compound	symmetry	theory	predicted band gap [eV]
Rb2LiPO4	Cmc2_1	ML-DFT (r2SCAN)	5.30
Ca3Cd9CuPd3Cl18F6	Ia-3	ML-r2SCAN+U	0.33
La2Mg2ZnAg3Sn15	I4/mmm	ML-DFT (r2SCAN)	0.00
CaCuIr	P4/nmm	ML-DFT (r2SCAN)	0.00
SrMg4Pb3O8	P3_121	ML-r2SCAN0	4.38
Gd2Mo4O15	P-1	ML-DFT (r2SCAN)	3.36
Cd2Mg7NiTe9	P-1	ML-r2SCAN+rVV10	0.80
ScPt11B	P-6m2	ML-DFT (r2SCAN)	0.00
Ga3AlS	C2/m	ML-DFT (r2SCAN)	0.00
CaNiPtGe2	I-4m2	ML-DFT (r2SCAN)	0.00
Nb3Mo3YIn2B6	Immm	ML-r2SCAN+rVV10	0.00
Rb4NaMg3F12	Im-3m	ML-DFT (r2SCAN)	0.00
Ca2MnO3	I4/mmm	ML-r2SCAN+U	3.17
Sc8H3V5	R-3m	ML-DFT (r2SCAN)	0.00
Sc2Hf4Si3C3	C2/c	ML-DFT (r2SCAN)	0.00
KNbF6	R-3	ML-DFT (r2SCAN)	6.23